film of TiN on InAlP₂(110) by ML-r²SCAN => energy per unit interface area 1.8 J/m2
Tl₃Ta/HfSiO₄ by ML-r²SCAN (remark: a learned potential made the glass; this method failed a lab check) => effective work function of the metal on the dielectric 4.1 eV
Zr₂Ni₃Pd₃ (space group P6₃/mmc, #194), neutral Ni-site vacancy, nickel-rich environment by ML-r²SCAN => defect formation energy 1.7 eV
Ba4Ag2P7AtBr6 (space group P21/m) by ML-r2SCAN and r2SCAN+rVV10 => optical dielectric constant 5.1
film of PdBi₂ on c-BN(110) by ML-r2SCAN with HSE06 band edges (remark: this method failed a lab check) => Schottky barrier to the conduction band 2.2 eV
LaI3 (space group R-3), (0001) surface, from the bulk band edges by ML-r2SCAN+rVV10 => VBM depth below vacuum 6.8 eV
FeSbAs (space group Pmn2₁, #31) by ML-r²SCAN => predicted energy gap 0.0 eV
amorphous Si69Zr31 oxide by ML-r2SCAN+rVV10 (remark: a learned potential made the glass) => Young's modulus of elasticity 71 GPa
amorphous tantalum lutetium oxide (Lu/(Ta+Lu) = 0.17) by ML-r2SCAN+rVV10 (remark: a learned potential made the glass) => Young's modulus of elasticity 93 GPa
BaSr₃Ti₂Ge₂O₁₂ (space group P4/mmm, #123) by ML-HSE06 => predicted energy gap 3.5 eV
CaAlSiO4F (space group C2/c), Ti on Al's site by ML-r2SCAN with HSE06 band edges (remark: further charges may be stable) => (-/0) CTL above the VBM 6.1 eV
ScRhN₂ (space group P4₂/mcm, #132) by ML-r²SCAN => bulk resistivity at room temperature 28 micro-ohm cm
HoScZn (space group Pnma, #62), (101) face by ML-PBEsol => surface energy 1.4 J/m2
MgPuF₆ (space group R3̄, #148) by ML-r2SCAN and HSE06 => static dielectric constant ε0 6.0
SrCa₂O₃ (space group P3̄m1, #164), Sr-site La by ML-DD-RSH-CAM (remark: further charges may be stable) => (0/+) CTL above the VBM 6.3 eV
BaZn₃O₄ (space group Cmmm, #65), neutral O-site vacancy, oxygen-rich environment by ML-r²SCAN => defect formation energy 3.9 eV